About these data: all values are estimated by a machine-learned model of the named method and are neither calculated nor measured. Some random noise has been added.

The ML-predicted r2SCAN value of the segregation energy (negative when the best interface site is more stable than a site inside the semiconductor) for the Mo₃Ge/SiGe(110) interface with an extra boron atom between lattice sites (remark: an idealized interface) is -3.57 eV.
The complex binding energy (positive if bound) for neutral defects for the Cl_{i}–F_{i} complex in diamond cubic Si (Fd-3m), according to ML-predicted HSE06, is about 0.91 eV.
Our ML-predicted HSE06 estimate of the binding energy (neutral defects, > 0 is attractive) for interstitial Mo next to interstitial Nb in zinc-blende AlAs (F-43m) is about 1.4 eV.
According to ML-predicted r2SCAN, the film-substrate work of separation (including relaxation, with the impurity remaining on the surface where it is more stable) for Rh(111) deposited over hydrogen impurities at 2.1e14 cm⁻² on lithium niobate-structured LiTaO₃(10-10) (remark: not checked against measurements) equals about 0.83 J/m².
Estimated work of separation (relaxed separated slabs minus the joined interface, per unit area, with the impurity on its preferred side) for Co(0001) bonded to fluorite-structured CaF₂(111) with 3.9 atoms of fluorine per square nanometre in between (remark: not checked against measurements) (ML-predicted r2SCAN): 0.5 J/m².
Applied to Pd on Si's site next to interstitial Au in diamond cubic Si (Fd-3m), ML-predicted HSE06 gives the pair binding energy (> 0 is attractive) for neutral defects as about 2.1 eV.
The binding energy of the complex (energy cost of separating the pair) for neutral pair from neutral constituents that ML-predicted HSE06 assigns to a substitutional Se impurity at the C site complexed with the Hf interstitial in 4H-silicon carbide is -0.12 eV.
We report the ML-predicted r²SCAN+rVV10 relaxed work of separation (impurity left on the energetically preferred surface) for the Rh(111)/K2NiF4-structured Sr₂TiO₄(001) stack with 9.3 atoms/nm² of boron between the layers (remark: this method failed a lab check: a work of adhesion's change between two substrates) as 2.83 J/m².
